Output of a DFT surrogate for possibly hypothetical materials

Within ML-r²SCAN, Rh2KO4 (space group Pmmn) is found to have a S-wave velocity VS of 2.5 km s⁻¹. SnInAg (space group F-43m) was studied in ML-r²SCAN, where its S-wave velocity VS equals 1.3 km s⁻¹. Cs3SF3 (space group R-3) was studied in ML-r²SCAN, where its S-wave velocity VS equals 1.4 km s⁻¹. Within ML-r²SCAN, Na2HfB2O6 (space group R-3) is found to have a S-wave velocity VS of 3.1 km s⁻¹. Cs3In3As4O16 (space group C2/c) was studied in ML-r²SCAN, where its S-wave velocity VS equals 2.3 km s⁻¹. Ga6SbIO14F2 (space group P1) was studied in ML-r²SCAN, where its S-wave velocity VS equals 3.6 km s⁻¹. Within ML-r²SCAN, SnAlHf2 (space group P2_1/m) is found to have a S-wave velocity VS of 2.3 km s⁻¹. Within ML-r²SCAN, Rb2U3O20I4 (space group P3) is found to have a S-wave velocity VS of 1.7 km s⁻¹. CuMgLaGe3Se4S5 (space group C2) was studied in ML-r²SCAN, where its S-wave velocity VS equals 2.3 km s⁻¹. PtCu2Si2 (space group I4/mmm) was studied in ML-r2SCAN+rVV10, where its S-wave velocity VS equals 2.2 km s⁻¹. Ti7Ca2O16 (space group Pmc2_1) was studied in ML-r²SCAN, where its S-wave velocity VS equals 4.2 km s⁻¹. Nb3YO9 (space group P2_1/m) was studied in ML-r²SCAN, where its S-wave velocity VS equals 3.8 km s⁻¹. Within ML-r²SCAN, GaZnPS (space group Pmm2) is found to have a S-wave velocity VS of 3.3 km s⁻¹. Within ML-r²SCAN, AlZnMoSc (space group P4mm) is found to have a S-wave velocity VS of 3.2 km s⁻¹. Within ML-r²SCAN, MnMg2Si2 (space group Immm) is found to have a S-wave velocity VS of 3.9 km s⁻¹. Within ML-r2SCAN+rVV10, C7H3NO4Ca (space group Pna2_1) is found to have a S-wave velocity VS of 2.5 km s⁻¹. Within ML-r²SCAN, NiMgSc2C (space group P4/mmm) is found to have a S-wave velocity VS of 4.1 km s⁻¹. Within ML-r²SCAN, Ni2TaCaSi4 (space group Amm2) is found to have a S-wave velocity VS of 3.4 km s⁻¹. ZnNi2Cu4 (space group C2/m) was studied in ML-r²SCAN, where its S-wave velocity VS equals 2.5 km s⁻¹. Within ML-r²SCAN, CrZr10Sb4As (space group I422) is found to have a S-wave velocity VS of 2.8 km s⁻¹. AlRh3Sc3Ge2 (space group P-62m) was studied in ML-r²SCAN, where its S-wave velocity VS equals 3.2 km s⁻¹. Within ML-r²SCAN, Pd2Ba4F (space group I4/mmm) is found to have a S-wave velocity VS of 1.4 km s⁻¹. Within ML-r²SCAN, Al2C (space group Ama2) is found to have a S-wave velocity VS of 5.9 km s⁻¹. Cu2TiSi (space group I4/mmm) was studied in ML-r²SCAN, where its S-wave velocity VS equals 3.1 km s⁻¹. Within ML-r²SCAN, V5WMo6 (space group Immm) is found to have a S-wave velocity VS of 2.9 km s⁻¹. Within ML-r²SCAN, Zn2Ag8Si (space group C2/m) is found to have a S-wave velocity VS of 1.6 km s⁻¹. Within ML-r²SCAN, Ti6Ge2N (space group P-31m) is found to have a S-wave velocity VS of 3.9 km s⁻¹. Ga2RuRhLa (space group P4/nmm) was studied in ML-r²SCAN, where its S-wave velocity VS equals 1.9 km s⁻¹. Ga6Sn2Ca (space group P6/mmm) was studied in ML-r²SCAN, where its S-wave velocity VS equals 1.8 km s⁻¹. LiRbTe (space group P4/nmm) was studied in ML-r2SCAN+rVV10, where its S-wave velocity VS equals 1.7 km s⁻¹. Within ML-r²SCAN, NbTi3Ge2 (space group Cmmm) is found to have a S-wave velocity VS of 3.2 km s⁻¹. In3Co2Y2 (space group C2/m) was studied in ML-r²SCAN, where its S-wave velocity VS equals 2.3 km s⁻¹.